Surrogate-model predictions

A Sc_Hf substitution beside arsenic replacing an oxygen atom in m-HfO2 was studied in ML-estimated HSE06 (remark: shallow levels aren't counted), where its ε(+1/0) − E_V equals 2.51 eV.